Estimated by a model fitted to DFT

At the surrogate r2SCAN+rVV10 level, In(101) on top of Zr-terminated 211 MAX-structured Zr2SnC(0001) (remark: this method has passed no lab check, and failed one on pairs that react) shows a work of separation of 3.13 J/m².
At the surrogate r2SCAN+rVV10 level, the cubic YSe(100)/orthorhombic BiTi8O7(010) interface shows a work of separation of 1.51 J/m².
At the surrogate r2SCAN+rVV10 level, the hexagonal Ru(10-10)/tetragonal Nb5Te4(110) interface shows a work of separation of 2.65 J/m².
According to surrogate r2SCAN+rVV10, the orthorhombic Hf3AlN(001)/cubic VTc(111) interface has a work of separation of 4.15 J/m².